Estimates for ideal, clean interfaces

According to surrogate r²SCAN+rVV10, Fddd TiSi2(001) on I-42d ZnGeAs2(110) (remark: this method failed a lab check: work of separation) has a work of separation of 1.51 J/m².
At the surrogate r²SCAN+rVV10 level, R-3m PtCoO2(0001) on Fm-3m CdF2(111) (remark: this method failed a lab check: work of separation) shows a work of separation of 1.93 J/m².
At the surrogate r²SCAN+rVV10 level, P213 RhSi(110) on F-43m BAs(110) (remark: this method failed a lab check: work of separation) shows a work of separation of 2.11 J/m².
At the surrogate r²SCAN+rVV10 level, Cmc21 MoP2(010) on R-3c AlF3(01-12) (remark: this method failed a lab check: work of separation) shows a work of separation of 0.67 J/m².
According to surrogate r²SCAN+rVV10, C2/m CuAl(001) on F-43m CuI(100) (remark: this method failed a lab check: work of separation) has a work of separation of 1.25 J/m².
At the surrogate r²SCAN+rVV10 level, P42/ncm AuBr(001) on R-3m CuGaO2(01-12) shows a work of separation of 0.31 J/m².
According to surrogate r²SCAN+rVV10, Fm-3m Li2S(111) on Fm-3m Li2Te(111) has a work of separation of 0.36 J/m².
At the surrogate r²SCAN+rVV10 level, Fd-3m NdMg2(111) on Pm-3m CoGa(111) shows a work of separation of 3.38 J/m².
According to surrogate r²SCAN+rVV10, P-31c Ti3O(10-11) on P-3m1 Ta2C(0001) has a work of separation of 4.3 J/m².
At the surrogate r²SCAN+rVV10 level, Pbam Ru5Si3(010) on Fm-3m Pb(111) shows a work of separation of 2.08 J/m².
According to surrogate r²SCAN+rVV10, Pm-3m HfRu(110) on I4/mmm La2BiO2(103) has a work of separation of 2.09 J/m².
At the surrogate r²SCAN+rVV10 level, R-3m KSmS2(10-14) on I4/mcm SrS2(001) shows a work of separation of 0.5 J/m².
According to surrogate r²SCAN+rVV10, a Pt(111)/ZrO2(111) (baddeleyite structure) stack (remark: this method failed a lab check: a work of adhesion's change between two substrates) has a work of separation of 1.24 J/m².
At the surrogate r²SCAN+rVV10 level, Pm-3m NiAl(110) on Fd-3m LaPt2(100) shows a work of separation of 2.88 J/m².
At the surrogate r²SCAN+rVV10 level, an Ir(001)/LiYF4(101) (scheelite structure) stack (remark: this method failed a lab check: a work of adhesion's change between two substrates) shows a work of separation of 0.61 J/m².
According to surrogate r²SCAN+rVV10, a K(110)/YB2(10−11) (aluminium diboride structure) stack (remark: this method has passed no lab check, and failed one on pairs that react) has a work of separation of 0.77 J/m².
At the surrogate r²SCAN+rVV10 level, I4/mcm Pt3Ge(101) on Pm-3m BaSnO3(100) (remark: this method failed a lab check: work of separation) shows a work of separation of 1.73 J/m².
At the surrogate r²SCAN+rVV10 level, Pm-3m HfRu(110) on Pm-3m Ni3Si(110) shows a work of separation of 4.5 J/m².
At the surrogate r²SCAN+rVV10 level, Ba(110) on PdCoO2(01−12) (delafossite structure) (remark: this method has passed no lab check, and failed one on pairs that react) shows a work of separation of 2.21 J/m².
At the surrogate r²SCAN+rVV10 level, P6/mmm SrPd5(10-10) on Cmcm SrSn(010) shows a work of separation of 2.27 J/m².
At the surrogate r²SCAN+rVV10 level, P6/mmm NbAu2(11-20) on Pbca PdSe2(001) (remark: this method failed a lab check: work of separation) shows a work of separation of 1.73 J/m².
According to surrogate r²SCAN+rVV10, C2/m Ta2Te3(20-1) on Pnma Pt2Ge3(201) has a work of separation of 0.7 J/m².
At the surrogate r²SCAN+rVV10 level, P213 FeSi(100) on I-42d CuInTe2(001) shows a work of separation of 1.85 J/m².
At the surrogate r²SCAN+rVV10 level, Fd-3m YPt2(111) on Fm-3m Na2Se(111) (remark: this method failed a lab check: work of separation) shows a work of separation of 0.97 J/m².
According to surrogate r²SCAN+rVV10, Pm-3n Nb3Sn(110) on Pnma Pd3B(001) has a work of separation of 4.41 J/m².
According to surrogate r²SCAN+rVV10, I4/mcm Co2B(110) on P63/mmc SrIn2P2(0001) (remark: this method failed a lab check: work of separation) has a work of separation of 3.55 J/m².
According to surrogate r²SCAN+rVV10, Fm-3m Rb2TeCl6(100) on I4/mmm SrO2(001) has a work of separation of 0.19 J/m².
At the surrogate r²SCAN+rVV10 level, P42/mnm MnF2(100) on P4/nmm Ba2OTe(001) shows a work of separation of 0.55 J/m².
According to surrogate r²SCAN+rVV10, Fm-3m CaTe(100) on F-43m AlSb(100) has a work of separation of 0.76 J/m².
According to surrogate r²SCAN+rVV10, F-43m CdS(110) on P-3m1 Mg3Nb6O11(01-12) has a work of separation of 1.34 J/m².
According to surrogate r²SCAN+rVV10, P63/mmc Ti3SiC2(0001) on P-3m1 TiTe2(0001) has a work of separation of 2.35 J/m².
At the surrogate r²SCAN+rVV10 level, I4/mcm Ta5Si3(110) on P63/m Ti3Se4(10-10) shows a work of separation of 2.23 J/m².